## molybdic anhydride (space group R3c)
ML-r2SCAN results
static dielectric constant: 20.3